SrMg2Pd2 in I4/mmm was studied in ML-r2SCAN meta-GGA, where its plasma frequency equals 5.12 eV.

Within ML-r2SCAN, from the Fermi surface, AgAuIn2O4 in P-6m2 is found to have a ⟨ħω_p⟩ of 0.74 eV.

Within ML-r2SCAN meta-GGA, In3V9Mn2Lu in R3 is found to have a plasma frequency of 1.47 eV.

Ba3Ca6Cu2Ge3Au in Cmce was studied in ML-r2SCAN meta-GGA, where its unscreened plasma frequency ω_p from the r²SCAN functional equals 1.48 eV.

Al5GaCa3Ba2 in P-6m2 was studied in ML-r2SCAN meta-GGA, where its plasma frequency equals 2.52 eV.

Within ML-r2SCAN meta-GGA, Cr4Co2C in Fd-3m is found to have a plasma frequency of 1.77 eV.

RuIr6Cu3Sr2 in P2/m was studied in ML-r2SCAN, from the Fermi surface, where its ⟨ħω_p⟩ equals 3.45 eV.

NiNdSb2 in Cmcm was studied in ML-r2SCAN, from the Fermi surface, where its ⟨ħω_p⟩ equals 3.90 eV.

Within ML-r2SCAN meta-GGA, Ni2ScCP in Cmcm is found to have a plasma frequency of 3.54 eV.

Within ML-r2SCAN meta-GGA, NbAl2C3 in P63/mmc is found to have a plasma frequency of 4.15 eV.

Within ML-r2SCAN meta-GGA, Sn5Pt3Ca2 in Cmc2_1 is found to have a plasma frequency of 3.37 eV.

Zn4Ir2Sr3 in C2/m was studied in ML-r2SCAN meta-GGA, where its plasma frequency equals 3.34 eV.

YC6 in P6_3/mmc was studied in ML-r2SCAN meta-GGA, where its plasma frequency equals 6.34 eV.

MgNiPd2 in P4/mmm was studied in ML-r2SCAN meta-GGA, where its plasma frequency equals 5.13 eV.

Zn2HgMg in P4/mmm was studied in ML-r2SCAN+rVV10, from the Fermi surface, where its ⟨ħω_p⟩ equals 9.31 eV.

Be2Ni9Sn in P4/mmm was studied in ML-r2SCAN meta-GGA, where its plasma frequency equals 3.54 eV.